Neural-network predictions for materials that may not exist

* NbIr₃(111) on top of Si₂CN₄(100): ML-r²SCAN+rVV10 (remark: this method failed a lab check) ideal work of separation (W_sep) 2.23 J/m²
* NaLiSrMgF6 [P21]: ML-r2SCAN effective hole mass 12.0 m₀
* MgCuO2 [R-3m]: ML-r²SCAN+U+rVV10 bulk modulus K 165 GPa
* Ti2AlCu3SiIr [P21/c]: ML-r²SCAN+rVV10 bulk modulus K 179 GPa
* BaY₂Zn₆ [No. 191]: ML-r2SCAN predicted bandgap energy 0.00 eV
* amorphous Al85Si15 oxynitride with 12% N: ML-HSE06 (remark: a learned potential made the glass) predicted bandgap with tail states 4.50 eV
* CaZnPF [P4/nmm], (110) surface, from the bulk band edges: ML-r2SCAN ionization potential 3.95 eV
* CaNiAlSi₂ [No. 131]: ML-PBEsol predicted bandgap energy 0.00 eV
* amorphous arsenic-sulfur (23 at.% As and 77 at.% S): ML-r²SCAN+rVV10 (remark: a learned potential made the glass) density ρ 2.59 g/cm³
* InFeSb₆ [No. 12]: ML-r²SCAN+rVV10 Drude plasma energy ħΩ_p 1.68 eV
* ZnS [No. 225], Znᵢ diffusion, ion charge: 2, path: the easiest: ML-r²SCAN+rVV10 on a learned potential's paths activation energy for migration 0.45 eV
* (10-10)-oriented CaIn₂P₂ surface [No. 194]: an ML model of the study of adsorption in HSE06 (starting from r²SCAN's structures) CO adsorption energy (HSE06) -0.32 eV